Estimated by a model fitted to DFT

crystal & functional & remark & work of separation [J/m²] \\
\hline
P6/mmm ScB2(10-11) on Pmmn Ag3Sn(001) & ML-r2SCAN+rVV10 & - & 2 \\
tetragonal FePt(001) deposited on tetragonal CaMoO4(001) & ML-r2SCAN+rVV10 & this method failed a lab check: work of separation & 1.6 \\
hexagonal YCu5(10-10) deposited on cubic SrO(100) & ML-r2SCAN+rVV10 & this method failed a lab check: work of separation & 1 \\
Fm-3m LaH2(110) on Pm-3m HfIr3(100) & ML-r2SCAN+rVV10 & - & 2.5 \\
P63/mmc Mo2GaC(0001) on F-43m ZnS(110) & ML-r2SCAN+rVV10 & this method failed a lab check: work of separation & 2.7 \\
tetragonal VNi3(101) deposited on cubic Au(111) & ML-r2SCAN+rVV10 & - & 3.6 \\
tetragonal MoO2(101) deposited on cubic PrCd(110) & ML-r2SCAN+rVV10 & - & 2.5 \\
tetragonal V3B2(201) deposited on cubic Co2MnSi(110) & ML-r2SCAN+rVV10 & - & 5 \\
tetragonal MoO2(101) deposited on trigonal Sb2Te(0001) & ML-r2SCAN+rVV10 & - & 0.7 \\
Pnnm InS(100) on P63/mmc BN(0001) & ML-r2SCAN+rVV10 & - & 0.2 \\
GaSe(0001) (P-6m2) deposited on cubic KCl(100) & ML-r2SCAN+rVV10 & - & 0.2 \\
cubic Cs(110) deposited on cubic ScB12(110) & ML-r2SCAN+rVV10 & - & 1.3 \\